Learned estimates of DFT results (not first-principles results):

We ran ML-r²SCAN on Y2Al9Cr2Ga3Au4 in P-3m1 and found that its room-temperature resistivity is 28.0 μΩ-cm.
We ran ML-r²SCAN on CuRhTe2 in P-3m1 and found that its room-temperature resistivity is 31.1 μΩ-cm.
We ran ML-PBEsol + spin-orbit coupling on MnNi6As in Fm-3m, cubic and found that its room-temperature resistivity is 20.6 μΩ-cm.
We ran ML-r²SCAN on Tb3Zn4Co12Ge10 in I4/mmm and found that its room-temperature resistivity is 31.1 μΩ-cm.
We ran ML-r²SCAN on Y2B in Pnma, orthorhombic and found that its room-temperature resistivity is 129 μΩ-cm.
We ran ML-PBEsol + spin-orbit coupling on CuSiAsTe in Im-3, cubic and found that its room-temperature resistivity is 50 μΩ-cm.
When ZrRh in P63mc, hexagonal is calculated with ML-GGA-PBEsol, the room-temperature resistivity is 40.0 μΩ-cm.
We ran ML-GGA-PBEsol on Ta6Ti2Co4C9 in Pm, monoclinic and found that its room-temperature resistivity is 66 μΩ-cm.
We ran ML-r²SCAN on Hf3CoAl2C2 in P3m1, trigonal and found that its room-temperature resistivity is 26.5 μΩ-cm.
We ran ML-r²SCAN on NiPt8Ga2 in C2/m, monoclinic and found that its room-temperature resistivity is 38.1 μΩ-cm.
When Hf4NiC2 in Cmcm is calculated with ML-r²SCAN, the room-temperature resistivity is 41.4 μΩ-cm.
When Hf8Pd2S3 in P63/mmc, hexagonal is calculated with ML-PBEsol + spin-orbit coupling, the room-temperature resistivity is 110 μΩ-cm.
When GeSbRhSe4 in R3m, rhombohedral is calculated with ML-PBEsol + spin-orbit coupling, the room-temperature resistivity is 87 μΩ-cm.
When Hf2Ti9Nb3Fe17Ge8 in I4/mmm, tetragonal is calculated with ML-r²SCAN, the room-temperature resistivity is 38.6 μΩ-cm.
We ran ML-r²SCAN on LuZr3Pd4Ge4 in Fmm2 and found that its room-temperature resistivity is 97 μΩ-cm.
When LaPd2Bi2 in I4/mmm, tetragonal is calculated with ML-r²SCAN, the room-temperature resistivity is 50 μΩ-cm.
We ran ML-r²SCAN on La6Co2Ir in P-31m and found that its room-temperature resistivity is 64 μΩ-cm.
When Ca2CePr4In8 in I4/mmm is calculated with ML-GGA-PBEsol, the room-temperature resistivity is 51 μΩ-cm.
We ran ML-r²SCAN on MgBeZn4CdSi in Fm-3m, cubic and found that its room-temperature resistivity is 12.6 μΩ-cm.
When Ir4Sb5 in P21/m is calculated with ML-r²SCAN, the room-temperature resistivity is 39.6 μΩ-cm.
When Nb8W7Si3B6 in I4/mcm, tetragonal is calculated with ML-GGA-PBEsol, the room-temperature resistivity is 32.5 μΩ-cm.
When LaPdCuIn in Pmm2, orthorhombic is calculated with ML-r²SCAN, the room-temperature resistivity is 40.6 μΩ-cm.
When HfPd2Ag3 in P4/mmm is calculated with ML-r²SCAN, the room-temperature resistivity is 14.7 μΩ-cm.
When TbZrPt6 in Fm-3m, cubic is calculated with ML-r²SCAN, the room-temperature resistivity is 10.2 μΩ-cm.